These notes report only estimates from a machine-learned model of what the named methods would give, not calculations or measurements. Some random noise has been added.

ML-estimated HSE predicts the association energy (neutral pair from neutral constituents, energy cost of separating the pair) for the (Al(i) + S(P)) complex in ZB indium phosphide to be about 0.2 eV.
Within ML-estimated HSE, the association energy (positive means attraction) for neutral pair from neutral constituents for the tantalum–bromine complex (Ta_{Sc}–Br_{O}) in C-type Sc2O3 comes to -1.13 eV.
Based on ML-estimated HSE, the pairing energy (energy cost of separating the pair) for neutral defects for As on O's site next to P on O's site in MgO (Fm-3m) is estimated at 1.2 eV.
Density functional theory with ML-estimated HSE puts the binding energy (neutral pair from neutral constituents, energy cost of separating the pair) for La on Ga's site next to Ru on Ga's site in zinc-blende GaSb (F-43m) at about 1.1 eV.
Entry for the Zn interstitial next to Ag incorporated on the Ga sublattice in alpha-GaN: ML-estimated HSE binding energy of the complex (energy cost of separating the pair) for neutral defects = about 4.8 eV.
Entry for the N–Sr complex (N$_\text{O}$–Sr$_\text{Sn}$) in cassiterite (SnO$_2$): ML-estimated HSE pairing energy (neutral pair from neutral constituents, energy released on pairing) = 0.8 eV.
The pairing energy (neutral defects, positive if bound) obtained with ML-estimated HSE for Br on C's site next to interstitial F in 3C-SiC (F-43m) is 2.4 eV.
The ML-estimated HSE value of the Eb (neutral pair from neutral constituents, positive if bound) for the H_As–O_As center in CuAu-type In₀.₅Ga₀.₅As (ordered alloy) is 0.60 eV.
The entry for a defect pair in monolayer MoSe2 with yttrium occupying one Mo site next to the gold-on-Mo substitution records the ML-estimated HSE neutral-state binding energy as 0.8 eV.
[ML-estimated HSE] The complex binding energy (neutral defects, positive means attraction) for a pair made of a manganese interstitial defect and an arsenic vacancy (Mn_i–V_As) in zinc blende BAs is 4.5 eV.
With the ML-estimated HSE functional, the association energy (neutral pair from neutral constituents, positive means attraction) for Ca on Ce's site next to interstitial Zn in ceria (CeO2) (Fm-3m) works out to 3.6 eV.
